Output of a DFT surrogate for known or invented materials.

[ML-r²SCAN] Ca₁₂InAg₂Pt₆ (R3m): ħω_p = 2.30 eV